* Sr6RhAg in P-31c: ML-DFT-r2SCAN predicted band gap in the presence of spin-orbit coupling 0.00 eV
* K4SnSb2Br14 in P-1: ML-DFT-r2SCAN predicted band gap in the presence of spin-orbit coupling 1.76 eV
* Sr5Ga2Sb in I4/mcm: ML-DFT-r2SCAN predicted band gap in the presence of spin-orbit coupling 0.00 eV
* La6SbN5 in C2/m: ML-DFT-r2SCAN predicted band gap in the presence of spin-orbit coupling 0.12 eV